Machine-learning estimates, not calculations

Task: estimate the surrogate r²SCAN+rVV10 result for face-centered cubic Au(100) deposited on tetragonal TaMoN(001).
Answer: work of separation W_sep 1.85 J/m^2

Q: What does surrogate r²SCAN+rVV10 give for I4/mmm Gd2BiO2(101) on Cmcm SnSe(111) (remark: this method failed a lab check: work of separation)?
A: The work of separation W_sep is 0.72 J/m^2.

Task: estimate the surrogate r²SCAN+rVV10 result for cubic MgPd(100) deposited on hexagonal Sr(10-10).
Answer: work of separation W_sep 2.29 J/m^2

Q: What does surrogate r²SCAN+rVV10 give for D0a Cu3Al(100) deposited on cubic PdCu3(111)?
A: The work of separation W_sep is 3.72 J/m^2.

Q: What does surrogate r²SCAN+rVV10 give for hexagonal MgTe(10-10) deposited on scheelite-type CaWO4(001)?
A: The work of separation W_sep is 0.45 J/m^2.

Task: estimate the surrogate r²SCAN+rVV10 result for D03 LaMg3(110) deposited on MgCu2-type NdPt2(110).
Answer: work of separation W_sep 2.95 J/m^2

Task: estimate the surrogate r²SCAN+rVV10 result for Pm-3n Mo3Ga(110) on Fm-3m Au(111).
Answer: work of separation W_sep 3.65 J/m^2

Task: estimate the surrogate r²SCAN+rVV10 result for P63/mmc Ti(0001) on P63/mmc Zr2InN(0001).
Answer: work of separation W_sep 4.06 J/m^2